Calculated results with some random noise added

| Formula | Symmetry | System | Theory | Remark | Result |
|---|---|---|---|---|---|
| alpha-Al2O3 | R-3c | N occupying one O site and one N atom in place of a host O atom side by side | approximate HSE06 | N_O–N_O(+4) may not be converged; the host may rearrange around N_O–N_O(+3); the host may rearrange around N_O–N_O(+4) | CBM-referenced depth of ε(+4/+3) 7.39 eV |
| monoclinic HfO2 | - | Mg on Hf's site next to Ta on Hf's site | approximate HSE06 | - | -2/-3 thermodynamic level below the CBM 0.32 eV |